Estimated by a model fitted to DFT

[ML-HSE06] tetragonal ZrO2, vacancy-assisted S on O sites (with V_O) in charge state 0: activation energy for migration = 2.8 eV